Approximate values from a learned model for possibly hypothetical materials (not simulated directly)

Crystal & Space group & Theory & Estimated band gap including spin-orbit coupling [eV] \\
\hline
rhombohedral Hf2SnC & R-3m, rhombohedral & ML-r²SCAN & 0.0 \\